Estimated by a model fitted to DFT

- MoSi2(001)/Ba2Nb5O9(001): estimated r²SCAN+rVV10 ideal work of separation (W_sep) 1.32 J/m^2
- Au(111) on top of BaO-terminated BaTiO3(001): estimated r²SCAN+rVV10 (remark: this method failed a lab check: a work of adhesion's change between two substrates) separation work 0.76 J/m^2
- C2/m Nb2Se(100) on Fm-3m Pt(110): estimated r²SCAN+rVV10 ideal work of separation (W_sep) 3.32 J/m^2
- 1T'-MoTe2(001)/Nb4N5(100): estimated r²SCAN+rVV10 ideal work of separation (W_sep) 0.89 J/m^2
- SrO(100)/SrCO3(101): estimated r²SCAN+rVV10 ideal work of separation (W_sep) 0.66 J/m^2
- P63mc BeO(11-20) on Pnma MgB4(101): estimated r²SCAN+rVV10 ideal work of separation (W_sep) 1.48 J/m^2
- HoS(100)/Zr5Si3(10-10): estimated r²SCAN+rVV10 ideal work of separation (W_sep) 2.12 J/m^2
- rhombohedral Ga2O3(01-12)/Sr2Si(001): estimated r²SCAN+rVV10 ideal work of separation (W_sep) 1.8 J/m^2